ML-r²SCAN predicts that rhombohedral La-Ni-Ga compound La₃Ni₈Ga(11-20) surface [R3m] has a workfunction of 3.19 eV.

ML-r²SCAN gives the (01-12) surface of LiCd2In3Au14 [P3m1] a workfunction of 4.54 eV.

ML-r²SCAN predicts that orthorhombic YNIn₂(130) surface [Cmcm] has a workfunction of 3.58 eV.

ML-r²SCAN predicts that the (02-27) face of rhombohedral YAl₃ (yttrium trialuminide) [R-3m] has a workfunction of 3.90 eV.

ML-r²SCAN predicts that orthorhombic Mg₆Si₅Al(123) surface [Immm] has a workfunction of 3.79 eV.

ML-r²SCAN gives orthorhombic Sr-Ce-In-Ni compound SrCe₆In₁₃Ni₂(001) surface [Cmcm] a workfunction of 3.27 eV.

ML-r²SCAN predicts that orthorhombic samarium silver selenide Sm₂AgSe(110) surface [Cmcm] has a workfunction of 2.97 eV.

ML-r²SCAN predicts that cubic In-Cd compound InCd₃(211) surface [Pm-3m] has a workfunction of 4.00 eV.

ML-r²SCAN gives orthorhombic indium selenide In₃Se₄(201) surface [Cmmm] a workfunction of 4.63 eV.

ML-r2SCAN+rVV10 predicts that orthorhombic niobium silicide Nb₆Si(131) surface [Cmcm] has a workfunction of 4.30 eV.

ML-r²SCAN predicts that the (112) surface of HfSb [Cmcm] has a workfunction of 4.15 eV.

ML-GGA-PBEsol gives rhombohedral palladium arsenide PdAs(01-12) surface [R-3m] a workfunction of 4.86 eV.

ML-r²SCAN predicts that the (111) surface of ScNi2 [Fd-3m] has a workfunction of 3.44 eV.

ML-r²SCAN gives orthorhombic titanium niobium selenide Ti₅NbSe₄(011) surface [Pmmm] a workfunction of 3.70 eV.

ML-r²SCAN predicts that hexagonal vanadium iron germanide V₂Fe₃Ge(10-12) surface [P6₃/mmc] has a workfunction of 4.03 eV.

ML-r²SCAN gives cubic Sc-Nb-Co compound ScNbCo₂(211) surface [Fm-3m] a workfunction of 3.58 eV.

ML-r²SCAN predicts that trigonal V-W-Os compound V₅WOs₂(10-12) surface [P3₁21] has a workfunction of 4.19 eV.

ML-r²SCAN gives the (110) surface of Na3C7Te10 [P4/mmm] a workfunction of 4.39 eV.

ML-r²SCAN predicts that the (111) surface of Ba3Sr2Au4 [C2/m] has a workfunction of 2.39 eV.

ML-r²SCAN gives hexagonal AuRh₃Ni₉Ga₈Zr₂(10-10) surface [P6₃/mmc] a workfunction of 4.58 eV.

ML-r²SCAN gives tetragonal Cr-Au-Al compound CrAu₇Al₂(118) surface [I4/mmm] a workfunction of 4.72 eV.

ML-r²SCAN gives the (112) surface of TaNi2Cu [I4/mmm] a workfunction of 4.87 eV.

ML-r²SCAN gives cubic tantalum carbide Ta₈C₇(110) surface [Fm-3m] a workfunction of 3.69 eV.

ML-r²SCAN predicts that monoclinic neodymium osmium boride Nd₂Os₃B₅(10-1) surface [C2] has a workfunction of 3.41 eV.

ML-r²SCAN gives orthorhombic Ba-Bi compound BaBi₂(111) surface [Cmcm] a workfunction of 3.34 eV.

ML-r²SCAN predicts that orthorhombic Tb₄PTe₃(010) surface [Cmmm] has a workfunction of 3.03 eV.

ML-r2SCAN+rVV10 gives monoclinic magnesium scandium titanium nitride MgSc₂Ti₂N₂(001) surface [Pm] a workfunction of 3.65 eV.

ML-r²SCAN gives monoclinic Sr-Al compound Sr₂Al(100) surface [C2/m] a workfunction of 2.57 eV.

ML-r²SCAN predicts that tetragonal Sc₄AsS₃(114) surface [I4/mmm] has a workfunction of 2.91 eV.

ML-r²SCAN gives cubic Th-Y compound ThY₂(110) surface [Fd-3m] a workfunction of 3.21 eV.

ML-r²SCAN predicts that monoclinic Ti-Rh-Pt compound Ti₄Rh₃Pt₂(11-1) surface [C2/m] has a workfunction of 4.01 eV.

ML-r²SCAN predicts that trigonal SrZr₂ONb₂(01-13) surface [P-3m1] has a workfunction of 3.04 eV.